{"formula": "AcMoNi6Ta2", "sg": "Cmmm, no. 65", "xc": "ML-DFT-r2SCAN", "interband ε2 at 1 eV": 38.8}
{"formula": "O2PdTc3Zr8", "sg": "P21/m, no. 11", "xc": "ML-DFT-r2SCAN", "interband ε2 at 1 eV": 35.5}
{"formula": "AlGe3Ni4Sr2", "sg": "P-4m2, no. 115", "xc": "ML-DFT-r2SCAN", "interband ε2 at 1 eV": 26.5}
{"formula": "Hf2ReRh9SnV7", "sg": "P4/mmm, no. 123", "xc": "ML-DFT-r2SCAN", "interband ε2 at 1 eV": 43.7}
{"formula": "Au3Ga6Ge", "sg": "P3m1, no. 156", "xc": "ML-DFT-r2SCAN", "interband ε2 at 1 eV": 55.3}
{"formula": "AgAsLa", "sg": "P-62m, no. 189", "xc": "ML-DFT-r2SCAN", "interband ε2 at 1 eV": 6.6}
{"formula": "Cr7GaVW5", "sg": "Pm, no. 6", "xc": "ML-DFT-r2SCAN", "interband ε2 at 1 eV": 49.5}
{"formula": "CeHfPd6Zr2", "sg": "P-1, no. 2", "xc": "ML-DFT-r2SCAN", "interband ε2 at 1 eV": 31.6}
{"formula": "AsAu2BiSr2", "sg": "P-6m2, no. 187", "xc": "ML-r2SCAN+rVV10", "interband ε2 at 1 eV": 8.1}
{"formula": "Ni2PdPt", "sg": "P4/mmm", "xc": "ML-DFT-r2SCAN", "interband ε2 at 1 eV": 37.9}
{"formula": "Al2BaPtZn", "sg": "P4/nmm, no. 129", "xc": "ML-DFT-r2SCAN", "interband ε2 at 1 eV": 34.4}
{"formula": "AgAu2Ni", "sg": "P4/mmm, no. 123", "xc": "ML-DFT-r2SCAN", "interband ε2 at 1 eV": 39.3}